# ML estimates for possibly hypothetical materials (not first-principles results)

ML-r2SCAN meta-GGA gives a neutral bromine vacancy in K2PdBr6 in Fm-3m, #225 (under bromine-rich conditions) a formation energy of 0.92 eV.